Machine-learning estimates, not calculations

When a pair made of a nitrogen atom occupying an oxygen lattice site and vanadium at an interstitial site in monoclinic HfO$_2$ is calculated with surrogate HSE06, the E$_b$ (N$_\text{O}^{5+}$ + vanadium$_\text{i}^{3+}$ ⇌ (N$_\text{O}$-vanadium$_\text{i}$)$^{8+}$, positive means attraction) is -2.3 eV.

We ran estimated HSE06 on Mo on Ga's site next to P on Ga's site in β-Ga2O3 (space group C2/m) and found that its E$_b$ (neutral pair from neutral constituents, positive means attraction) is 0.24 eV.

When Cu on Ga's site next to interstitial Cr in wurtzite GaN (space group P63mc) is calculated with surrogate HSE06, the E$_b$ (neutral pair from neutral constituents, positive means attraction) is 5.02 eV.

When O$_\text{Ge}$–C$_\text{i}$ in diamond-cubic Ge (space group Fd$\bar{3}$m, cubic) is calculated with estimated HSE06, the E$_b$ (O$_\text{Ge}^{+}$ + C$_\text{i}^{0}$ ⇌ (O$_\text{Ge}$-C$_\text{i}$)$^{+}$, positive means attraction) is 2.39 eV.

When Se on C's site next to interstitial Cu in C (space group Fd-3m) is calculated with ML-predicted HSE06, the E$_b$ (Se$_\text{C}^{+}$ + Cu$_\text{i}^{0}$ ⇌ (Se$_\text{C}$-Cu$_\text{i}$)$^{+}$, positive means attraction) is 2.2 eV.

We ran ML-HSE06 on Be$_\text{Al}$–V$_\text{O}$ in corundum (Al$_2$O$_3$) and found that its E$_b$ (Be$_\text{Al}^{-}$ + V$_\text{O}^{2+}$ ⇌ (Be$_\text{Al}$-V$_\text{O}$)$^{+}$, positive means attraction) is 2.01 eV.

We ran surrogate HSE06 on C$_\text{N}$–N$_\text{i}$ in 2H-AlN and found that its E$_b$ (C$_\text{N}^{-}$ + N$_\text{i}^{-}$ ⇌ (C$_\text{N}$-N$_\text{i}$)$^{2-}$, positive means attraction) is -0.17 eV.

We ran ML-predicted HSE06 on S$_\text{C}$–Be$_\text{i}$ in 4H-SiC and found that its E$_b$ (neutral pair from neutral constituents, positive means attraction) is 0.77 eV.

We ran estimated HSE06 on Si$_\text{Zr}$–Sr$_\text{Zr}$ in HfZrO$_4$ (space group Pc, monoclinic) (ordered mixed crystal) and found that its E$_b$ (neutral pair from neutral constituents, positive means attraction) is 1.55 eV.

We ran ML-predicted HSE06 on Nb on Zn's site next to S on O's site in wurtzite ZnO (space group P63mc) and found that its E$_b$ (neutral pair from neutral constituents, positive means attraction) is 0.01 eV.